| Crystal | Symmetry | System | Method | ΔEf [eV] |
|---|---|---|---|---|
| BRu3 | P63/mmc | V_Ru^0 defect, ruthenium chemical potential at its upper limit | ML-r²SCAN | 1.64 |
| Mn5Na4O12 | C2/c | V_O^0 defect, oxygen chemical potential at its upper limit | ML-r²SCAN | 2.87 |
| La6PtS5 | C2/m | V_S^0 defect, sulfur chemical potential at its upper limit | ML-r2SCAN+rVV10 | 5.31 |
| C4LaLiN5Sc | P-1 | V_C^0 defect, carbon chemical potential at its upper limit | ML-r²SCAN | 1.18 |
| ordered Hf0.75Zr0.25O2 | P42/m | V_Hf^0 defect, hafnium chemical potential at its upper limit | ML-r²SCAN | 15.87 |
| Ag7CdLi4 | P-1 | V_Li^0 defect, lithium chemical potential at its upper limit | ML-r²SCAN | 1.12 |
| Au2CO | Cm | V_O^0 defect, oxygen chemical potential at its upper limit | ML-r2SCAN+rVV10 | 2.93 |
| CaMgO6TaTl | P21/m | V_O^0 defect, oxygen chemical potential at its upper limit | ML-GGA-PBEsol | 2.27 |
| Ag2Cu4S7Tl2Zr | Pna21 | V_S^0 defect, sulfur chemical potential at its upper limit | ML-r2SCANh | 2.15 |
| InMgNZr | P63mc | V_N^0 defect, nitrogen chemical potential at its upper limit | ML-r²SCAN | 4.21 |
| K3NaZnP14 | P1 | neutral K vacancy, K-rich | ML-r2SCAN+rVV10 | 3.15 |
| Ac2Rb3Te6Y | C2/m | V_Rb^0 defect, rubidium chemical potential at its upper limit | ML-r2SCAN+rVV10 | 3.33 |
| C2P2Rh3 | C2/m | V_C^0 defect, carbon chemical potential at its upper limit | ML-r²SCAN | 0.09 |
| C2CeCo | Cc | V_C^0 defect, carbon chemical potential at its upper limit | ML-r²SCAN | 1.60 |
| yttrium mononitride | Fm-3m | V_Y^0 defect, yttrium chemical potential at its upper limit | ML-r²SCAN | 9.13 |
| HfO7Sb2 | C2/c | V_O^0 defect, oxygen chemical potential at its upper limit | ML-r²SCAN | 2.87 |
| La3Zr4Si6W3O30 | Cc | neutral O vacancy, O-rich | ML-r²SCAN | 5.40 |
| Cu3GeO2(PO4)2 | P21/m | neutral P vacancy, P-rich | ML-r²SCAN | 11.73 |
| KErP4O12 | P21 | neutral O vacancy, O-rich | ML-r2SCAN+U | 4.02 |
| AlGa3As4 | P-43m | neutral Ga vacancy, Ga-rich | ML-r2SCAN+rVV10 | 3.96 |
| Au2MgN4Sn | I-42m | V_N^0 defect, nitrogen chemical potential at its upper limit | ML-r²SCAN | 0.05 |
| SrNd2Os3Si9 | Cm | neutral Nd vacancy, Nd-rich | ML-r²SCAN | 5.08 |
| LaGd4Fe8Bi3O24 | Pm | neutral La vacancy, La-rich | ML-r²SCAN | 11.31 |
| Sr2Mg2As2Se | R-3m | neutral Se vacancy, Se-rich | ML-r2SCAN+rVV10 | 5.27 |
| NbSe2Sn | P63/mmc | V_Se^0 defect, selenium chemical potential at its upper limit | ML-r²SCAN | 3.27 |
| molybdenum ditelluride | P63/mmc | V_Mo^0 defect, molybdenum chemical potential at its upper limit | ML-r2SCAN+rVV10 | 3.99 |
| Ir3La4O14W | R-3m | V_La^0 defect, lanthanum chemical potential at its upper limit | ML-r²SCAN | 7.68 |
| Si2SnTe3Y6 | C2/m | V_Si^0 defect, silicon chemical potential at its upper limit | ML-r2SCAN+rVV10 | 2.35 |
| Al2Ca5In2S7Te4 | Cmm2 | V_S^0 defect, sulfur chemical potential at its upper limit | ML-r²SCAN | 2.63 |
| LiPdH2 | I41/amd | neutral H vacancy, H-rich | ML-r²SCAN | 0.40 |
| Hf4NbZn5 | P4/mmm | V_Hf^0 defect, hafnium chemical potential at its upper limit | ML-r²SCAN | 1.99 |
| AuN4Tm | F-43m | V_N^0 defect, nitrogen chemical potential at its upper limit | ML-r²SCAN | -0.22 |